Machine-learning estimates, not calculations

Q: What does surrogate r²SCAN+rVV10 give for tetragonal FePt(100) on cubic NaCl(100) (remark: this method failed a lab check: work of separation)?
A: The W$_{sep}$ is 0.58 J/m².

Task: estimate the surrogate r²SCAN+rVV10 result for P-3m1 PtTe2(0001) on Fm-3m Co2FeAl(110).
Answer: W$_{sep}$ 1.67 J/m²

Task: estimate the surrogate r²SCAN+rVV10 result for cubic Al(100) on cubic AlP(110) (remark: this method failed a lab check: work of separation).
Answer: W$_{sep}$ 1.16 J/m²

Q: What does surrogate r²SCAN+rVV10 give for tetragonal Nb$_3$B$_2$(110) on orthorhombic BiF$_3$(010) (remark: this method failed a lab check: work of separation)?
A: The W$_{sep}$ is 2.03 J/m².

Task: estimate the surrogate r²SCAN+rVV10 result for orthorhombic YGe(010) on rhombohedral Pt$_2$Te$_3$(0001).
Answer: W$_{sep}$ 1.26 J/m²

Task: estimate the surrogate r²SCAN+rVV10 result for R-3m Sb(01-15) on I4/m Ti5Te4(110).
Answer: W$_{sep}$ 0.47 J/m²

Q: What does surrogate r²SCAN+rVV10 give for rhombohedral Sr$_3$V$_2$O$_8$(01$\bar{1}$2) on rhombohedral LaAlO$_3$(11$\bar{2}$0)?
A: The W$_{sep}$ is 1.19 J/m².

Task: estimate the surrogate r²SCAN+rVV10 result for cubic TbHg(111) on tetragonal V$_5$Si$_3$(101).
Answer: W$_{sep}$ 3.15 J/m²

Q: What does surrogate r²SCAN+rVV10 give for cubic Fe(100) on orthorhombic Zn$_2$PN$_3$(100) (remark: this method failed a lab check: work of separation)?
A: The W$_{sep}$ is 1.65 J/m².

Task: estimate the surrogate r²SCAN+rVV10 result for cubic ZrRu(110) on orthorhombic Sb$_2$S$_3$(100) (remark: this method failed a lab check: work of separation).
Answer: W$_{sep}$ 2.51 J/m²

Task: estimate the surrogate r²SCAN+rVV10 result for tetragonal TiAl(001) on cubic Al(100).
Answer: W$_{sep}$ 4.78 J/m²

Q: What does surrogate r²SCAN+rVV10 give for Pm-3m ScPt(111) on Pnnm Pd2B(010)?
A: The W$_{sep}$ is 3.16 J/m².

Q: What does surrogate r²SCAN+rVV10 give for monoclinic TaAs$_2$(20$\bar{1}$) on cubic Ge(111) (remark: this method failed a lab check: work of separation)?
A: The W$_{sep}$ is 1.73 J/m².

Task: estimate the surrogate r²SCAN+rVV10 result for the interface between Na(110) and ZrC(110) (remark: this method has passed no lab check, and failed one on pairs that react).
Answer: W$_{sep}$ 1.42 J/m²

Task: estimate the surrogate r²SCAN+rVV10 result for cubic InP(100) on tetragonal Ba$_3$In$_2$O$_6$(001).
Answer: W$_{sep}$ 0.95 J/m²

Task: estimate the surrogate r²SCAN+rVV10 result for rhombohedral B$_{13}$C$_2$(01$\bar{1}$2) on hexagonal Pt$_2$B(10$\bar{1}$0).
Answer: W$_{sep}$ 3.7 J/m²